Cs9Gd6Al2CBr18Cl11 (P21/c) by ML-r²SCAN + SOC → spin-splitting energy ΔE (CB) 0 meV
C13H18ClNO (P-1) by ML-r²SCAN+rVV10 shifted to the HSE06 gap → absorption threshold for vertical transitions at α = 10 μm⁻¹ 4.6 eV
IrNb3RuP4 (P3m1) by ML-r²SCAN+rVV10 → cohesive energy E_c 6.3 eV per atom
C15H15FS3 (P21) by ML-r²SCAN + SOC → electronic band gap at the r2SCAN+SOC level 2.8 eV
PbB2O4 (lead metaborate) (Cmcm) by ML-r2SCAN meta-GGA → binding energy E_pol of a hole polaron 227 meV
BaCaV2O7 (Pnma) by ML-r2SCAN meta-GGA → total integrated IR intensity 7865 km/mol
Ca2Ta3WO12 (R-3m) by ML-r²SCAN+U → effective mass of holes in the a–b plane 11 m_e
CaNO3F (P21/c) by ML-r²SCAN+rVV10 → estimated spin-orbit-corrected direct band-gap energy 4.3 eV
Li2Cd4Si4As3P7 (Fmm2) by ML-r2SCAN meta-GGA → maximum longitudinal piezoelectric strain coefficient 3 pC/N
Cs4BaLi3Y3Br18 (P3) by ML-r²SCAN+rVV10 → c-axis hole effective mass 6 m_e
amorphous Ta64Nb32Hf4 by ML-r2SCAN meta-GGA (remark: a learned potential made the glass) → mean coordination number 13
Fe3Au2In3 (P-62m) by ML-r2SCAN meta-GGA → abs. cross section per particle volume (small sphere in water, 700–1350 nm) 4.1 μm²/μm³
LaGa2Al2 (P4/nmm) by ML-r2SCAN meta-GGA → Fermi velocity v_F (rms) 6.6 ×10⁵ m/s
V2Zn3Ga (P63/mmc) by ML-r2SCAN meta-GGA → maximum spin moment within an atomic sphere 1.8 μB
Sb2Ti5Sn17O48 (P1) by ML-r²SCANh → estimated lowest direct bandgap 2.2 eV
Cu2GeSe3 (copper germanium selenide) (Imm2) by ML-r²SCAN+rVV10 → interconnect figure of merit ρλ 155 ×10⁻¹⁶ Ω m²
LaZn4Zr3 (R-3m) by ML-r2SCAN meta-GGA → interband ε_2 at 1.5 eV 28
Fr2Ag2TeS (Pmma) by ML-HSE06+D3 → estimated lowest direct bandgap 2.3 eV
Sn4Ir3Se (C2/m) by ML-r²SCAN+rVV10 → volumetric mass density 11 g/cm3
CoNi2InC (P4/mmm) by ML-r2SCAN meta-GGA → fraction of incident sunlight absorbed by an opaque specimen 51 %
BaV4O10 (Pmm2) by ML-r²SCAN+U → phonon free energy at 1000 K -209 meV/atom
U2Ni12P7 (P-6) by ML-r2SCAN meta-GGA → elastic stiffness C13 133 GPa
AgCoTeO6 (Cc) by ML-r²SCAN+U shifted to the HSE06 gap → long-wavelength birefringence 0.4
LiNiIrF6 (P1) by ML-r²SCAN+U → electron effective mass m_n* (density of states) 14 m_e